Machine-learning estimates, not calculations

We ran surrogate r²SCAN+rVV10 on the cubic TaC(100)/trigonal BeF₂(101̄1) interface (remark: this method failed a lab check: work of separation) and found that its interfacial work of separation is 0.9 J/m^2. When the orthorhombic Hf₃AlN(010)/B2 TmTl(110) interface is calculated with surrogate r²SCAN+rVV10, the interfacial work of separation is 2.9 J/m^2. When the orthorhombic NaAlF₄(010)/cubic GaSb(110) interface is calculated with surrogate r²SCAN+rVV10, the interfacial work of separation is 0.2 J/m^2. We ran surrogate r²SCAN+rVV10 on Cmcm NiB(110) on F-43m CuI(100) (remark: this method failed a lab check: work of separation) and found that its interfacial work of separation is 1.1 J/m^2. We ran surrogate r²SCAN+rVV10 on the B1 LiH(100)/α-Ge₃N₄(101̄0) interface and found that its interfacial work of separation is 1.6 J/m^2. When C2/m Ni3Sn4(100) on P63/mmc Co(10-11) is calculated with surrogate r²SCAN+rVV10, the interfacial work of separation is 3.1 J/m^2. We ran surrogate r²SCAN+rVV10 on the monoclinic Pt₆Si₅(001)/rhombohedral MoS₂(0001) interface (remark: this method failed a lab check: work of separation) and found that its interfacial work of separation is 0.8 J/m^2. We ran surrogate r²SCAN+rVV10 on Fm-3m Au(111) on P63/mmc WB2(10-12) and found that its interfacial work of separation is 2.8 J/m^2.